Approximate values from a learned model for known or invented materials (not simulated directly).

When orthorhombic MgSiN2(010)/orthorhombic CsS(011) is calculated with ML-r2SCAN+rVV10 with HSE06 band edges, the valence offset (film less substrate) is -1.44 eV.
When cubic CdTe(111)A/tetragonal TeO2(100), fit 3 is calculated with ML-r2SCAN+rVV10 with HSE06 band edges, the valence offset (film less substrate) is 1.89 eV.
When cubic Mg3NF3(100)/tetragonal CuGaSe2(110) is calculated with ML-r2SCAN+rVV10 with HSE06 band edges, the valence offset (film less substrate) is -2.05 eV.
When tetragonal ThOTe(001)/tetragonal ZnGeAs2(100) is calculated with ML-r2SCAN+rVV10 with HSE06 band edges, the valence offset (film less substrate) is -0.56 eV.
We ran ML-r2SCAN+rVV10 with HSE06 band edges on half-Heusler LiZnN(110)/orthorhombic RuAs2(010), fit 3 and found that its valence offset (film less substrate) is -0.17 eV.
When tetragonal Cs2HgO2(101)/rhombohedral Ba3Nb2O8(01-12) is calculated with ML-r2SCAN+rVV10 with HSE06 band edges, the valence offset (film less substrate) is 1.87 eV.
We ran ML-r2SCAN+rVV10 with HSE06 band edges on orthorhombic YAlO3(100)/hexagonal CdO(11-20) and found that its valence offset (film less substrate) is -0.96 eV.
We ran ML-r2SCAN+rVV10 with HSE06 band edges on orthorhombic RbO(011)/orthorhombic Bi2TeO6(010) and found that its valence offset (film less substrate) is 1.88 eV.
We ran ML-r2SCAN+rVV10 with HSE06 band edges on chalcopyrite CuInTe2(110)/tetragonal SnO2(110) and found that its valence offset (film less substrate) is 2.99 eV.
When Cmc21 Bi2GeO5(100) on F-43m ScSb(100) is calculated with ML-r2SCAN+rVV10 with HSE06 band edges, the valence offset (film less substrate) is -2.48 eV.
We ran ML-r2SCAN+rVV10 with HSE06 band edges on orthorhombic Ca2SnO4(111)/orthorhombic Al4CO4(110) and found that its valence offset (film less substrate) is -0.70 eV.
We ran ML-r2SCAN+rVV10 with HSE06 band edges on tetragonal HfO2(100)/tetragonal CuGaSe2(110) and found that its valence offset (film less substrate) is -3.40 eV.
When cubic NaCl(100)/tetragonal CuAlS2(101), fit 2 is calculated with ML-r2SCAN+rVV10 with HSE06 band edges, the valence offset (film less substrate) is -2.89 eV.
We ran ML-r2SCAN+rVV10 with HSE06 band edges on orthorhombic RuAs2(010)/pyrochlore Ca2Ta2O7(100) and found that its valence offset (film less substrate) is 1.04 eV.
We ran ML-r2SCAN+rVV10 with HSE06 band edges on tetragonal Ba2ZrO4(001)/cubic Lu2O3(110) and found that its valence offset (film less substrate) is 0.10 eV.
When Amm2 BaTiO3(100) on P-4m2 AlInP2(100) [zincblende (110)] is calculated with ML-r2SCAN+rVV10 with HSE06 band edges, the valence offset (film less substrate) is -2.50 eV.
We ran ML-r2SCAN+rVV10 with HSE06 band edges on tetragonal PbClF(001)/tetragonal BaCu2O2(001), fit 2 and found that its valence offset (film less substrate) is -3.15 eV.
We ran ML-r2SCAN+rVV10 with HSE06 band edges on orthorhombic ZnGeN2(010)/trigonal Rb2PtC2(10-10) and found that its valence offset (film less substrate) is -2.40 eV.
When GaSe(0001) [P63/mmc]/tetragonal GeO2(100), fit 2 is calculated with ML-r2SCAN+rVV10 with HSE06 band edges, the valence offset (film less substrate) is 3.76 eV.
When hexagonal BN(0001)/orthorhombic K2S3(110) is calculated with ML-r2SCAN+rVV10 with HSE06 band edges, the valence offset (film less substrate) is -2.17 eV.
When Fm-3m PbS(110) on P4/nmm AgLaOS(001) is calculated with ML-r2SCAN+rVV10 with HSE06 band edges, the valence offset (film less substrate) is 0.36 eV.
When cubic SrS(100)/hexagonal WS2(0001) is calculated with ML-r2SCAN+rVV10 with HSE06 band edges, the valence offset (film less substrate) is 0.10 eV.
When zinc-blende ZnTe(110)/M'-GdTaO4(010) is calculated with ML-r2SCAN+rVV10 with HSE06 band edges (remark: 4f levels left out), the valence offset (film less substrate) is 3.42 eV.
When Fm-3m NaBr(110) on I4/mmm Ca4P2O(001) is calculated with ML-r2SCAN+rVV10 with HSE06 band edges, the valence offset (film less substrate) is -2.89 eV.
We ran ML-r2SCAN+rVV10 with HSE06 band edges on Fm-3m NaF(100) on P-43m Cu3TaSe4(110) and found that its valence offset (film less substrate) is -4.26 eV.
We ran ML-r2SCAN+rVV10 with HSE06 band edges on cubic CdTe(110)/monoclinic As2S3(010) and found that its valence offset (film less substrate) is 0.87 eV.
We ran ML-r2SCAN+rVV10 with HSE06 band edges on scheelite CaWO4(001)/rhombohedral Bi4Te3(10-14) and found that its valence offset (film less substrate) is -4.32 eV.
We ran ML-r2SCAN+rVV10 with HSE06 band edges on cubic Gd2O3(110)/tetragonal HfO2(100) (remark: 4f levels left out) and found that its valence offset (film less substrate) is -0.14 eV.
When F-43m AlP(100) on C2221 Y3TaO7(010) is calculated with ML-r2SCAN+rVV10 with HSE06 band edges, the valence offset (film less substrate) is 2.06 eV.
We ran ML-r2SCAN+rVV10 with HSE06 band edges on rhombohedral RbNdS2(10-14)/orthorhombic SrCaSn(100) (remark: 4f levels left out) and found that its valence offset (film less substrate) is -2.85 eV.
We ran ML-r2SCAN+rVV10 with HSE06 band edges on trigonal MgCl2(0001)/hexagonal SrS(10-10) and found that its valence offset (film less substrate) is -4.03 eV.
When tetragonal Ga2AsP(001) [zincblende (100)]/cubic Rb2PbCl6(111) is calculated with ML-r2SCAN+rVV10 with HSE06 band edges, the valence offset (film less substrate) is 2.05 eV.